Estimates for ideal, clean interfaces

formula  functional  remark  result
Cr (110)/Mg (10-10)  ML-predicted r2SCAN+rVV10  -  work of separation per unit area 2.44 J/m2
film of Sn (100) on Al-terminated Ti2AlC (0001)  ML-predicted r2SCAN+rVV10  this method has passed no lab check, and failed one on pairs that react  interface separation energy 1.51 J/m2
Zr2InN (0001)/AuSn (10-10)  ML-predicted r2SCAN+rVV10  -  work of separation per unit area 3.04 J/m2
Cu2SnTe3 (010)/TmNiSb (110)  ML-predicted r2SCAN+rVV10  this method failed a lab check: work of separation  work of separation per unit area 1.6 J/m2
Bi2O2Se (112)/TaVO5 (100)  ML-predicted r2SCAN+rVV10  -  work of separation per unit area 0.39 J/m2
Al (110)/PdSi (101)  ML-predicted r2SCAN+rVV10  -  work of separation per unit area 2.18 J/m2
RbI (110)/LiO (11-20)  ML-predicted r2SCAN+rVV10  -  work of separation per unit area 0.55 J/m2
Sr3SnO (100)/hexagonal MoTe2 (0001)  ML-predicted r2SCAN+rVV10  this method failed a lab check: work of separation  work of separation per unit area 0.94 J/m2
YAg (111)/LiTl (110)  ML-predicted r2SCAN+rVV10  -  work of separation per unit area 1.63 J/m2
PtAl (110)/TaSi2 (10-10)  ML-predicted r2SCAN+rVV10  -  work of separation per unit area 4.16 J/m2
Sn (101)/Bi (0001)  ML-predicted r2SCAN+rVV10  -  work of separation per unit area 0.56 J/m2
LiO (0001)/ZnGeN2 (100)  ML-predicted r2SCAN+rVV10  -  work of separation per unit area 1.47 J/m2
Fm-3m YSb(100) on P6/mmm YB2(10-11)  ML-predicted r2SCAN+rVV10  -  work of separation per unit area 1.47 J/m2
ScGe2 (021)/RbO (001)  ML-predicted r2SCAN+rVV10  this method failed a lab check: work of separation  work of separation per unit area 0.45 J/m2
Fe3Si (110)/Cu (110)  ML-predicted r2SCAN+rVV10  -  work of separation per unit area 3.37 J/m2
I4/mcm Cr5B3(001) on Pnma La2TiO5(100)  ML-predicted r2SCAN+rVV10  this method failed a lab check: work of separation  work of separation per unit area 2.32 J/m2
HoTl (110)/Ti3InN (110)  ML-predicted r2SCAN+rVV10  -  work of separation per unit area 3.04 J/m2
LiGa (100)/SrHCl (001)  ML-predicted r2SCAN+rVV10  this method failed a lab check: work of separation  work of separation per unit area 0.27 J/m2
Be(0001) on CaWO4(001) (scheelite structure)  ML-predicted r2SCAN+rVV10  this method failed a lab check: a work of adhesion's change between two substrates  interface separation energy 0.46 J/m2
ZrSiSe (001)/PrPt2 (100)  ML-predicted r2SCAN+rVV10  -  work of separation per unit area 1.23 J/m2
CoSi2 (110)/Lu (10-10)  ML-predicted r2SCAN+rVV10  -  work of separation per unit area 3.66 J/m2
CaMg2Sb2 (0001)/Th3N4 (0001)  ML-predicted r2SCAN+rVV10  -  work of separation per unit area 1.23 J/m2
SrNbO3 (010)/SiGe (110)  ML-predicted r2SCAN+rVV10  this method failed a lab check: work of separation  work of separation per unit area 1.64 J/m2
film of TiAl (101) on HfC (001)  ML-predicted r2SCAN+rVV10  this method has passed no lab check, and failed one on pairs that react  interface separation energy 2.5 J/m2
ZnO (10-10)/BaSnO3 (100)  ML-predicted r2SCAN+rVV10  -  work of separation per unit area 1.45 J/m2
W2C (010)/TmTl (111)  ML-predicted r2SCAN+rVV10  -  work of separation per unit area 3.44 J/m2
ZnSnF6 (01-12)/CaCO3 (10-14)  ML-predicted r2SCAN+rVV10  -  work of separation per unit area 0.69 J/m2
InSb (110)/Rb2Se (110)  ML-predicted r2SCAN+rVV10  -  work of separation per unit area 0.46 J/m2
P3221 SiO2(10-10) on P212121 Ag2GeO3(010)  ML-predicted r2SCAN+rVV10  -  work of separation per unit area 2.66 J/m2
Pm-3m HfRu(111) on P63/mcm Ta5N6(0001)  ML-predicted r2SCAN+rVV10  -  work of separation per unit area 3.59 J/m2
YIr2 (100)/Au (110)  ML-predicted r2SCAN+rVV10  -  work of separation per unit area 3.51 J/m2
CoSn2 (110)/RhSi (110)  ML-predicted r2SCAN+rVV10  -  work of separation per unit area 2.51 J/m2